Machine-learning estimates, not calculations

We ran ML-estimated HSE06 on Bi on C's site next to Pd on C's site in diamond (remark: shallow levels aren't counted) and found that its position of the +1/0 level above the VBM is 1.56 eV.